Estimated by a model fitted to DFT

{"formula": "α-quartz silicon dioxide", "case": "K–Li complex (K_Si–Li_Si)", "xc": "ML-hybrid DFT (HSE06)", "binding energy E_b (positive means attraction) for E_F = E_v + E_g/2 [eV]": 2.32}
{"formula": "4H-silicon carbide", "case": "Ga–O complex (Ga_C–O_i)", "xc": "ML-estimated hybrid DFT (HSE06)", "binding energy E_b (positive means attraction) for Ga_C^- + O_i^2- ⇌ (Ga_C–O_i)^3- [eV]": -0.68}
{"formula": "monoclinic hafnia", "case": "In–Co complex (In_Hf–Co_i)", "xc": "surrogate hybrid DFT (HSE06)", "binding energy E_b (positive means attraction) for neutral defects [eV]": 4}
{"formula": "GaN (gallium(III) nitride)", "case": "Ag–Ga complex (Ag_Ga–Ga_i)", "xc": "ML-predicted hybrid DFT (HSE06)", "binding energy E_b (positive means attraction) for Ag_Ga^- + Ga_i^3+ ⇌ (Ag_Ga–Ga_i)^2+ [eV]": 3.06}